All values below are estimates from a machine-learned model of what the named method would give, not calculations or measurements. Some random noise has been added.

We report the ML-predicted DFT-HSE06 E_bind for neutral pair from neutral constituents (positive means attraction) for Au in an interstitial position neighboring a Sb-on-N substitution in aluminium nitride (AlN) as 0.1 eV.
The ML-predicted DFT-HSE06 result for the binding energy (positive if they attract) (between neutral defects) of a substitutional Sb impurity at the P site neighboring a substitutional Sb impurity at the P site in GaP (gallium phosphide) is 0.2 eV.
In ML-predicted DFT-HSE06, the binding energy (positive if they attract) (between neutral defects) associated with the Ge–Cr complex (Ge_Ga–Crᵢ) in cubic gallium arsenide is 0.3 eV.
Within ML-predicted DFT-HSE06, the binding energy (isolated defects minus complex) for neutral pair from neutral constituents for a vacancy of O next to Ba on Zn's site in wurtzite ZnO (P63mc) comes to 0.7 eV.
Going by ML-predicted DFT-HSE06, the binding energy (positive if they attract) (between neutral defects) for the Cl_O-Tiᵢ complex in MgO should be 0.53 eV.
